Estimated by a model fitted to DFT

ML-estimated r2SCAN+rVV10 run on Pm-3m SrTl(110) on Fm-3m Cu(100) finished: work of separation = 2.02 J/m2
ML-estimated r2SCAN+rVV10 run on nickel germanide (001) (Pnma)/titanium dioxide (101) (P42/mnm) interface (remark: this method failed a lab check: work of separation) finished: work of separation = 0.91 J/m2